ML-r²SCAN+rVV10 gives NiMnSnS3 in #2 a shear modulus of 25.2 GPa.
ML-r²SCAN+U predicts that CuNiO2 in Pmna has a shear modulus of 70 GPa.
ML-r2SCAN predicts that Cu2AuF6 in #14 has a shear modulus of 15.3 GPa.
ML-r2SCAN gives La2BeSi in P21/m a shear modulus of 27.8 GPa.
ML-r²SCAN+rVV10 predicts that C14H11NO3 in #4 has a shear modulus of 5.5 GPa.
ML-r2SCAN predicts that Be4Al4As12OsRh3 in #99 has a shear modulus of 61 GPa.
ML-r2SCAN gives HfC7 in Im-3m a shear modulus of 95 GPa.
ML-r²SCAN+rVV10 predicts that LaTc3B9RhS3O24 in #1 has a shear modulus of 42.6 GPa.